Estimated by a model fitted to DFT

According to estimated r2SCAN+rVV10, tetragonal CuAl2(211) with an A15 Cr3Si(110) overlayer has an interface separation energy of 4.44 J m⁻². At the estimated r2SCAN+rVV10 level, Fm-3m ThSe(100) on Fddd TiSi2(111) shows an interface separation energy of 1.86 J m⁻². At the estimated r2SCAN+rVV10 level, orthorhombic ScAlN2(100) [wurtzite (11-20)] with a tetragonal Ba4As2O(101) overlayer shows an interface separation energy of 1.4 J m⁻². At the estimated r2SCAN+rVV10 level, trigonal Mg3Sb2(0001) with a trigonal AgScSe2(10-12) overlayer shows an interface separation energy of 1.02 J m⁻². At the estimated r2SCAN+rVV10 level, a Tl(0001)/HfSi2(101) stack (remark: this method has passed no lab check, and failed one on pairs that react) shows a work of interfacial separation per unit area of 1.31 J m⁻². At the estimated r2SCAN+rVV10 level, cubic AuZn(110) with a cubic ScSb(100) overlayer shows an interface separation energy of 1.31 J m⁻². At the estimated r2SCAN+rVV10 level, matlockite-type NdOCl(001) with an α-V3S(100) overlayer (remark: this method failed a lab check: work of separation) shows an interface separation energy of 0.88 J m⁻². At the estimated r2SCAN+rVV10 level, rhombohedral PtTe(0001) with an orthorhombic Ag3Sn(021) overlayer shows an interface separation energy of 0.87 J m⁻². According to estimated r2SCAN+rVV10, anti-K2NiF4-type Ca4Bi2O(001) with a body-centered cubic Li(110) overlayer (remark: this method failed a lab check: work of separation) has an interface separation energy of 0.66 J m⁻². According to estimated r2SCAN+rVV10, tetragonal Cs2HgO2(110) with a β-SiB3(110) overlayer has an interface separation energy of 1.72 J m⁻². At the estimated r2SCAN+rVV10 level, cubic BaO(100) with a L12 Ni3Si(100) overlayer (remark: this method failed a lab check: work of separation) shows an interface separation energy of 1.27 J m⁻². According to estimated r2SCAN+rVV10, hexagonal LaGa2(10-11) with a L12 ThRh3(110) overlayer has an interface separation energy of 3.68 J m⁻². At the estimated r2SCAN+rVV10 level, Na(110) on VSi-ended V3Si(001) (A15 structure) (remark: this method has passed no lab check, and failed one on pairs that react) shows a work of interfacial separation per unit area of 1.34 J m⁻². At the estimated r2SCAN+rVV10 level, P21/m TiS3(10-1) on R-3c Ga2O3(01-12) shows an interface separation energy of 0.55 J m⁻². At the estimated r2SCAN+rVV10 level, hexagonal PtSb(10-11) with a full-Heusler Co2FeAl(111) overlayer shows an interface separation energy of 3.27 J m⁻². At the estimated r2SCAN+rVV10 level, orthorhombic Si2CN4(100) with an orthorhombic NbB(010) overlayer (remark: this method failed a lab check: work of separation) shows an interface separation energy of 2.55 J m⁻².